# Learned estimates of DFT results for real and hypothetical materials (not simulated directly)

an ML model of a dielectric-dependent hybrid + SOC run on β-In₀.₅Ga₁.₅O₃/β-Al₀.₅In₀.₅GaO₃ heterojunction on a (010) β-AlGaO₃ substrate (remark: this method failed a lab check) finished: electron barrier from the first layer into the second = 0.40 eV
an ML model of a dielectric-dependent hybrid + SOC run on NaSbO3/Ba0.5Pb0.5Sn0.25Ti0.75O3 on KTaO3(001) (remark: this method failed a lab check) finished: electron barrier from the first layer into the second = 1.26 eV